A fitted model's guesses for known or invented materials (not first-principles results):

tetragonal VNi₃(101) deposited on cubic SrTiO₃(100) / ML-r2SCAN+rVV10 (remark: this method failed a lab check) / work of separation W_sep: 3.00 J m-2
Cr₄BaTe₈ (space group F4̄3m) / ML-r2SCAN+rVV10 / formation energy per atom: -0.56 eV per atom
NbCr2B4 (space group Immm) / ML-r²SCAN / formation energy per atom: -0.56 eV per atom
AlGaAg (space group P3m1), interstitial Ag diffusion, path: the easiest / ML-r2SCAN on a learned potential's paths / E_mig: 0.14 eV
amorphous Ge-Te-As-Se (35 at.% Te, 20 at.% As and 6 at.% Se, balance Ge) / ML-HSE (remark: a learned potential made the glass) / estimated electronic band gap ignoring tail states: 1.34 eV
W₂Rh₅TaGa₂ (space group P4/mbm) / ML-r²SCAN / formation energy per atom: -0.41 eV per atom
C₁₀H₈MnN₆O₄Bi₂ (space group P1̄) / ML-HSE / optical permittivity ε_opt: 3.36
Ag₄CsRbTe₃ (space group P1̄) / ML-r2SCAN+rVV10 / formation energy per atom: -0.53 eV per atom
hexagonal ZrB₂(101̄1) deposited on cubic VRh₃(100) / ML-r2SCAN+rVV10 (remark: this method failed a lab check) / work of separation W_sep: 4.67 J m-2
crystalline Nb₃Ir/a-HfO₂ interface / ML-r²SCAN (remark: a learned potential made the glass) / work of adhesion W_ad for rigid separation: 3.31 J m-2
In0.75Al0.25As/In0.6875Al0.3125As0.875Sb0.125 on GaSb(001) / ML-HSE06 + spin-orbit coupling (remark: this method failed a lab check) / hole barrier from In₀.₇₅Al₀.₂₅As into In₀.₆₈₇₅Al₀.₃₁₂₅As₀.₈₇₅Sb₀.₁₂₅: -0.09 eV
Sn₅SrO₁₁ (space group Pnma), (010) face, from the bulk band edges / ML-r²SCAN / ionisation energy: 6.97 eV
NiTiAs (space group Pnma), neutral As vacancy (V_As), arsenic chemical potential at its upper limit / ML-r²SCAN / formation energy: 3.23 eV
CoSbS (space group P2₁3), for T = 300 K / ML-r²SCAN / lattice thermal conductivity without isotope scattering: 16.4 W m⁻¹ K⁻¹
Zn₀.₃₇₅Cd₀.₆₂₅Se/In₀.₅Al₀.₅As₀.₈₇₅P₀.₁₂₅, strained to In₀.₃₇₅Al₀.₆₂₅As (110) / ML-HSE06 + spin-orbit coupling (remark: this method failed a lab check) / electron barrier from Zn₀.₃₇₅Cd₀.₆₂₅Se into In₀.₅Al₀.₅As₀.₈₇₅P₀.₁₂₅: 0.52 eV
Ba₃GeN (space group C2/m), (100) face / ML-r²SCAN / WF: 2.27 eV
NaInSnBi2 (space group P63/mcm) / ML-r2SCAN+rVV10 / plasma energy ħω_p: 2.90 eV
AlAs₀.₅Sb₀.₅/In₀.₉₃₇₅Ga₀.₀₆₂₅As₀.₅P₀.₅, strained to GaAs₀.₄₃₇₅Sb₀.₅₆₂₅ (001) / ML-HSE06 + spin-orbit coupling (remark: this method failed a lab check) / electron barrier from AlAs₀.₅Sb₀.₅ into In₀.₉₃₇₅Ga₀.₀₆₂₅As₀.₅P₀.₅: -0.84 eV
ThAl (space group Pm-3m) / ML-r²SCAN / intraband plasma energy at the r2SCAN level: 3.85 eV
ordered ZnS₀.₅Se₀.₅ (space group Cm), S vacancy (V_S), growth conditions giving the lowest defect formation energy / ML-r2SCAN+rVV10 with HSE06 band edges (remark: further charges may be stable) / defect formation enthalpy with the Fermi energy at midgap: 2.07 eV
amorphous zirconium aluminum lanthanum oxide (Zr₀.₅₆Al₀.₂₇La₀.₁₇O₁.₇₈) / ML-r²SCAN (remark: a learned potential made the glass) / static dielectric constant: 20.3
Cr3RhS6 (space group R-3), (01-15) surface, from the bulk band edges / ML-r2SCAN+rVV10 / ionisation energy: 5.73 eV
amorphous titanium bismuth tin oxide (Ti₀.₅₁Bi₀.₄₃Sn₀.₀₆O₁.₇₈₅) / ML-r²SCAN (remark: a learned potential made the glass) / static dielectric constant: 29.5
ScIr₂ on GaP(110) / ML-r²SCAN / interfacial energy γ: 0.27 J m-2